Neural-network predictions for real and hypothetical materials (not calculations).

With ML-r²SCAN, we obtain for Y on amorphous HfSiO4 with 7 O/nm² between them (remark: a learned potential made the glass; this method failed a lab check) a metal gate effective work function of 3.65 eV.